Estimated by a model fitted to DFT

wurtzite GaN, Cl substituting for N directly beside one Be atom in an interstitial position by estimated HSE06 → binding energy when E_F lies at mid-gap -1.74 eV
4H-SiC, single Mg atom replacing Si and F occupying one C site on neighbouring sites by ML-HSE06 → binding energy (attraction positive) for F_C(+3) + Mg_Si(-2) → F_C–Mg_Si(+1) 4.32 eV
beta-Ga2O3, I_O-O_i complex by surrogate HSE06 → binding energy (positive if they attract) (I_O(+1) + O_i(-2) → I_O–O_i(-1)) 1.62 eV
α-Al2O3, Mo at a site normally held by Al as a nearest neighbour of Si on the Al sublattice by ML-estimated HSE06 → energy released by the reaction Mo_Al(-1) + Si_Al(-1) → Mo_Al–Si_Al(-2) 1.01 eV
HfZrO4 (space group Pc), S in place of one O atom paired with a vacancy on the Zr site, an ordered alloy by surrogate HSE06 → binding energy associated with S_O(0) + v_Zr(-4) → S_O–v_Zr(-4) 1.48 eV
diamond cubic Si (space group Fd-3m), Ge_Si-Pt_Si complex by ML-predicted HSE06 → equilibrium binding energy at the conduction band's bottom 0.01 eV
m-hafnia, complex of a Hf antisite on the O site and the vanadium interstitial by ML-estimated HSE06 hybrid DFT → binding energy (positive if they attract) (Hf_O(-1) + vanadium_i(0) → Hf_O–vanadium_i(-1)) 1.7 eV
bixbyite In2O3 (space group Ia-3), Lu on the In sublattice paired with one Fe atom in place of a host In atom at nearest-neighbour distance by surrogate HSE06 → binding energy of the neutral pair 0.05 eV
monoclinic ZrO2 (space group P21/c), Cu_i interstitial paired with interstitial N by ML-HSE06 → binding energy (positive if they attract) (Fermi level at mid-gap) 0.84 eV
w-AlN, complex of a Ge_Al substitution and interstitial C by ML-estimated HSE06 → binding energy (positive if they attract) (Ge_Al(+1) + C_i(0) → Ge_Al–C_i(+1)) 0.23 eV
rutile SnO2 (space group P42/mnm), extra Li atom between lattice sites paired with Si at a site normally held by Sn at nearest-neighbour distance by ML-estimated HSE06 → binding energy at E_F = the valence band's top 0.03 eV
β-Si3N4, Ba_Si-Na_i complex by ML-estimated HSE06 → binding energy, neutral complex from neutral partners 4.8 eV
diamond, nearest-neighbor pair of a N_i interstitial and an O atom occupying a C site by surrogate HSE06 → charge-conserving binding energy for O_C(+1) + N_i(0) → O_C–N_i(+1) 4.14 eV
zinc-blende InP, Li interstitial beside S on the P site by estimated HSE06 → binding energy for all-neutral constituents -0.44 eV